Compound; Space group; Case; Method; Result
Be4TeS3; Pmn21; neutral Be vacancy; ML-r2SCAN+rVV10; M_tot(with vacancy) − M_tot(pristine) 0.01 μ_B
KYSiS4; P21; -; ML-r2SCAN+rVV10; magnetization M 0.00 μ_B/atom
Al2MoO6; P42/mnm; -; ML-r2SCAN+rVV10; elastic modulus (E) 348 GPa
Ca3Mo2O8(OH)2; P21/c; -; ML-r2SCAN; logarithmic derivative of the magnetic moment with respect to volume 0.1